Surrogate-model predictions

Task: estimate the ML-r²SCAN+rVV10 result for Rb₂PtS₂ (001) on top of RbCl (100).
Answer: W_sep 0.3 J/m2